Estimates, from a fitted model

# room-temperature ML-estimated highest zone-center phonon frequency for V₄S₁₀
value = '570 cm⁻¹'
# room-temperature ML-estimated Debye temperature Θ_D for Ca₃Os₄Bi₈
value = '151 K'